Neural-network predictions for possibly hypothetical materials (not calculations):

With ML-G0W0 with spin-orbit coupling, we obtain for K2PbSnI2Cl4 [P21/c] an estimated E_gap of 2.9 eV.
With ML-r2SCAN, we obtain for Sn5Si(011) surface [P1, #1] a work function Φ of 4.4 eV.
Calculations on GeTeS glass (atomic ratio Ge:Te:S = 46:37:17) with ML-r2SCAN+D3 (remark: a learned potential made the glass) yield a form. energy of 0.0 eV/atom.
Calculations on a dilute Ru solute in Hf [P63/mmc] with ML-r2SCAN yield an impurity solution energy relative to its pure element of 0.5 eV.
With ML-r2SCANh, we obtain for Sn3Zr3Ge7O22 [C2221, #20] (remark: without LO-TO splitting) a maximum zone-center phonon frequency (no LO-TO splitting) of 937 1/cm.
With an ML model of the study of adsorption in HSE06 (starting from r2SCAN's structures), we obtain for the (111) surface of SrZnB [P4/nmm] an energy of nitrogen adsorption with the Heyd–Scuseria–Ernzerhof (HSE06) functional of -0.8 eV.
With ML-r2SCAN, we obtain for InNaGeTe4 [I-4, #82] a compression modulus of 16 GPa.
With ML-HSE06, we obtain for a potassium self-interstitial (K_i) in Cd2K14O9 [P-3, #147] (remark: further charges may be stable) a donor level (1+/0) above Ev of 2.7 eV.
With an ML model of a dielectric-dependent hybrid + SOC, we obtain for KNbO3/K0.5Ag0.5TaO3 on SrTiO3(001) (remark: this method failed a lab check) a ΔEc (second layer relative to the first layer) of 0.8 eV.
Calculations on Ga2Ti3Ta2BaO15 [P1, #1] (at 300 K) with ML-r2SCAN yield a lattice thermal conductivity κl in the absence of isotopic disorder of 3.0 W m-1 K-1.
Calculations on Ni6CoCr(001) surface [Amm2, #38] with ML-r2SCAN+rVV10 yield a work function Φ of 4.9 eV.
With ML-PBEsol, we obtain for DyCoSi2 [Cmcm] an electrical resistivity at 300 K of 23 micro-ohm cm.
With ML-r2SCAN, we obtain for Nb8EuO14 [Pbam, #55] an estimated E_gap of 0.0 eV.
Calculations on Te2O3F3 [R-3, #148] with ML-r2SCAN yield an electronic contribution to the dielectric constant from r2SCAN of 3.6.
With ML-r2SCAN, we obtain for gold in nickel at 750 K a GB segregation free energy of -0.6 eV.
With ML-r2SCAN, we obtain for ScTbO3 [Pnma, #62] (remark: without LO-TO splitting) a maximum zone-center phonon frequency (no LO-TO splitting) of 673 1/cm.
With ML-HSE06, we obtain for AcNa3Si4(001) surface [Pnma, #62] (from the bulk band edges) an ionization potential of 2.9 eV.
With ML-HSE06 + SOC, we obtain for the Ga0.8125Al0.1875As/AlP0.0625As0.9375 heterojunction, (110) orientation, at the in-plane lattice constant of Ge (remark: this method failed a lab check) a ΔEc (second layer relative to the first layer) of -0.1 eV.
Calculations on RbNa5O6 [Amm2, #38] with ML-r2SCAN yield a shear modulus of elasticity of 24 GPa.
With ML-HSE06 + SOC, we obtain for the GaP0.9375As0.0625/AlAs heterojunction, (001) orientation, at the in-plane lattice constant of GaP (remark: this method failed a lab check) a ΔEv (first layer relative to the second layer) of -0.1 eV.
Calculations on Bi6DySr5SbO18 [P21/c, #14] with ML-HSE06 (remark: 4f levels left out) yield an estimated E_gap of 3.3 eV.
Calculations on C4H2B5O6Cs [P4/mmm, #123] with ML-r2SCAN+rVV10 yield a mh* of 1.9 m_e.
With ML-r2SCAN+rVV10, we obtain for YCdNa2Cl6 [R3, #146] an average electron effective mass of 1.5 m_e.
With ML-r2SCAN+rVV10, we obtain for Ge15.4Hf10.1In5.6Al3.8O65.1 glass (remark: a learned potential made the glass) a density of 6.1 g/cm³.
Calculations on UMn2ZnO6 [R3, #146] with ML-r2SCAN+U and HSE06 yield a static dielectric constant ε0 of 19.
Calculations on Pt4Fe8Mn3Mg3 [F-43m, #216] with ML-r2SCAN yield a plasma energy of 3.1 eV.
With ML-r2SCAN, we obtain for LaCsSeS [I4122, #98] an electronic contribution to the dielectric constant from r2SCAN of 4.6.
Calculations on amorphous Ta66Zr34 oxide with ML-r2SCAN with HSE06's shift (remark: a learned potential made the glass; this method failed a lab check) yield an estimated Tauc gap energy ET of 4.7 eV.
With ML-r2SCAN, we obtain for Rh7Zr(111) surface [Fm-3m, #225] a surface energy of 2.2 J/m2.
With an ML model of a learned potential, we obtain for La31.6Mg10.5O57.9 glass a density of 5.5 g/cm³.
Calculations on MgMn2CdGa8Se16 [P-4] with ML-HSE06+D3 yield an estimated E_gap of 2.6 eV.
With ML-r2SCAN, we obtain for the (10-17) surface of Y2RuSn3 [R-3m] a work function Φ of 3.7 eV.